Rough figures, taken from calculations and perturbed at random

1. monoclinic HfO2, 1NN complex of the Li interstitial with one C atom in place of a host O atom: approximate HSE06 binding energy of the 0 complex 0.9 eV
2. 4H-SiC, phosphorus atom occupying a carbon site next to a nitrogen interstitial: approximate HSE06 (remark: N_i can rearrange into a lower defect) neutral complex dissociation energy 1.69 eV